Estimated by a model fitted to DFT

Q: What does estimated HSE06 give for the complex formed by nitrogen in an interstitial position and a substitutional indium dopant (Nᵢ–In_Si) in Si (silicon)?
A: The E_bind (E_F at the CBM, isolated defects minus complex) is 0.19 eV.

Q: What does ML-estimated HSE06 give for the complex formed by a tungsten substitutional on hafnium and a carbon substitutional on oxygen (WHf–CO) in monoclinic hafnium oxide [P2₁/c]?
A: The E_bind ((C_O-W_Hf)⁰ formed from C_O⁻¹ + W_Hf⁺¹, isolated defects minus complex) is 2.81 eV.